Estimated by a model fitted to DFT

[ML-predicted r2SCAN+rVV10] Pm-3m VRh3(100) with a Fd-3m ZrMo2(100) overlayer: W_sep = 5.24 J/m²
[ML-predicted r2SCAN+rVV10] C2/m Nb2Se(001) with a P6_3/mmc Sr(10-10) overlayer: W_sep = 1.29 J/m²
[ML-predicted r2SCAN+rVV10] Pm-3m LaPd3(111) with a P6_3/mmc Ti(0001) overlayer: W_sep = 3.65 J/m²
[ML-predicted r2SCAN+rVV10] P-3m1 AgScSe2(10-12) with a Fm-3m Ni(100) overlayer (remark: this method failed a lab check: work of separation): W_sep = 2.06 J/m²
[ML-predicted r2SCAN+rVV10] Pnnm Pd2B(010) on Im-3m Ta(100): W_sep = 4.42 J/m²
[ML-predicted r2SCAN+rVV10] I4/mmm In(101) with a Cmcm Zr3AlN(010) overlayer: W_sep = 3.01 J/m²
[ML-predicted r2SCAN+rVV10] Pa-3 PdAs2(110) with a P-3m1 Ag2F(10-10) overlayer: W_sep = 1.2 J/m²
[ML-predicted r2SCAN+rVV10] C2/m BiSe2(100) with a P4/mmm BaNb4O6(001) overlayer (remark: this method failed a lab check: work of separation): W_sep = 1.09 J/m²
[ML-predicted r2SCAN+rVV10] Fm-3m Cu(100) with a Pm-3m LaCd(100) overlayer: W_sep = 2.44 J/m²
[ML-predicted r2SCAN+rVV10] Pm-3m NbIr3(110) with a P6_3mc MoN(10-11) overlayer: W_sep = 4.32 J/m²
[ML-predicted r2SCAN+rVV10] Be(0001) in contact with TiO2-ended BaTiO3(001) (cubic perovskite type) (remark: this method failed a lab check: a work of adhesion's change between two substrates): W_sep = 1.31 J/m²
[ML-predicted r2SCAN+rVV10] R-3m Cs2O(0001) with a F-43m NiMnSb(110) overlayer (remark: this method failed a lab check: work of separation): W_sep = 0.43 J/m²
[ML-predicted r2SCAN+rVV10] I4/mmm NbGa3(101) on P-62m Pt2Ge(11-21): W_sep = 3.12 J/m²
[ML-predicted r2SCAN+rVV10] Im-3m W(110) on Pnma MgB4(101) (remark: this method failed a lab check: work of separation): W_sep = 2.85 J/m²
[ML-predicted r2SCAN+rVV10] Zr(0001) in contact with Ni2B(112) (CuAl2 type) (remark: this method has passed no lab check, and failed one on pairs that react): W_sep = 4.84 J/m²
[ML-predicted r2SCAN+rVV10] Fd-3m Fe3O4(110) with a P6/mmm TaB2(10-11) overlayer: W_sep = 2.65 J/m²